Surrogate-model predictions

estimated r2SCAN+rVV10 predicts that hexagonal Sc5Ge3 (0001) on top of rhombohedral RbTmO2 (0001) (remark: this method failed a lab check: work of separation) has a work of separation of 0.43 J/m².

estimated r2SCAN+rVV10 gives cubic VIr3 (100) on top of hexagonal MoP (0001) a work of separation of 6.56 J/m².

estimated r2SCAN+rVV10 predicts that cubic TmTl (100) on top of orthorhombic YF3 (010) (remark: this method failed a lab check: work of separation) has a work of separation of 1.03 J/m².

estimated r2SCAN+rVV10 gives W (110) (Im-3m) on top of hexagonal MoTe2 (0001) (remark: this method failed a lab check: work of separation) a work of separation of 1.36 J/m².

estimated r2SCAN+rVV10 predicts that hexagonal YSi2 (10-11) on top of cubic NbIr3 (110) has a work of separation of 4.31 J/m².

estimated r2SCAN+rVV10 predicts that orthorhombic P (010) on top of orthorhombic Ag2SO4 (011) has a work of separation of 0.74 J/m².

estimated r2SCAN+rVV10 predicts that La(111) on Ti2N(110) (anti-rutile structure) (remark: this method has passed no lab check, and failed one on pairs that react) has a work of separation of 2.51 J/m².

estimated r2SCAN+rVV10 predicts that hexagonal Zn (0001) on top of hexagonal Sc5Ge3 (10-11) has a work of separation of 1.94 J/m².

estimated r2SCAN+rVV10 gives cubic Al (100) on top of orthorhombic BaPd (111) a work of separation of 1.98 J/m².

estimated r2SCAN+rVV10 gives Ni (001) bonded to TaB (111) (remark: this method has passed no lab check, and failed one on pairs that react) a work of separation of 4.68 J/m².

estimated r2SCAN+rVV10 predicts that orthorhombic Pd7Se4 (110) on top of tetragonal Pa (101) has a work of separation of 4.13 J/m².

estimated r2SCAN+rVV10 gives P-6m2 WN(10-10) on R-3m KHoS2(10-14) (remark: this method failed a lab check: work of separation) a work of separation of 0.64 J/m².

estimated r2SCAN+rVV10 predicts that Ba (110) bonded to TaN-terminated ε-TaN-type TaN (0001) (remark: this method has passed no lab check, and failed one on pairs that react) has a work of separation of 2.62 J/m².

estimated r2SCAN+rVV10 predicts that tetragonal TiAl3 (001) on top of rhombohedral KLaO2 (0001) (remark: this method failed a lab check: work of separation) has a work of separation of 0.56 J/m².

estimated r2SCAN+rVV10 predicts that tetragonal Ca2ZnN2 (001) on top of trigonal SrMg2As2 (10-11) has a work of separation of 0.78 J/m².

estimated r2SCAN+rVV10 gives tetragonal La2BiO2 (101) on top of tetragonal NbP (101) a work of separation of 1.73 J/m².

estimated r2SCAN+rVV10 predicts that cubic Ba2MgWO6 (100) on top of cubic GaP (110) has a work of separation of 0.82 J/m².

estimated r2SCAN+rVV10 predicts that cubic VTc (111) on top of tetragonal Cr5B3 (112) has a work of separation of 5.28 J/m².

estimated r2SCAN+rVV10 predicts that hexagonal LaZn5 (11-21) on top of trigonal CdAs2O6 (10-10) (remark: this method failed a lab check: work of separation) has a work of separation of 3.24 J/m².

estimated r2SCAN+rVV10 predicts that hexagonal LiPd (0001) on top of GaSe (0001) (P-6m2) (remark: this method failed a lab check: work of separation) has a work of separation of 0.94 J/m².

estimated r2SCAN+rVV10 gives Fd-3m ScNi2(111) on Fm-3m SrF2(111) (remark: this method failed a lab check: work of separation) a work of separation of 0.78 J/m².

estimated r2SCAN+rVV10 gives orthorhombic Pd7Se4 (110) on top of tetragonal Sn (110) a work of separation of 2.08 J/m².

estimated r2SCAN+rVV10 predicts that cubic Cr (100) on top of cubic Co2FeAl (100) has a work of separation of 4.24 J/m².

estimated r2SCAN+rVV10 predicts that hexagonal CaAgP (10-10) on top of tetragonal YVO4 (100) has a work of separation of 0.81 J/m².

estimated r2SCAN+rVV10 predicts that W (111) (Pm-3n) on top of hexagonal LaCu2 (0001) has a work of separation of 4.55 J/m².

estimated r2SCAN+rVV10 gives tetragonal ZnSnSb2 (110) on top of hexagonal CrSi2 (10-10) a work of separation of 1.97 J/m².

estimated r2SCAN+rVV10 gives cubic Na2O (110) on top of monoclinic Sr2B2O5 (001) a work of separation of 1.53 J/m².

estimated r2SCAN+rVV10 predicts that I4/mcm Ta2Si(211) on P6422 TaSi2(10-10) has a work of separation of 3.96 J/m².

estimated r2SCAN+rVV10 gives cubic PrCd (110) on top of cubic ZrIr3 (111) a work of separation of 3.37 J/m².

estimated r2SCAN+rVV10 predicts that R-3c Ni3C(01-12) on P6/mmm YCu5(0001) has a work of separation of 4.28 J/m².

estimated r2SCAN+rVV10 predicts that cubic CdSe (110) on top of tetragonal CuGaSe2 (101) has a work of separation of 0.6 J/m².

estimated r2SCAN+rVV10 gives P4/mmm NbIr(101) on Pm-3m Pd3Sn(111) a work of separation of 3.97 J/m².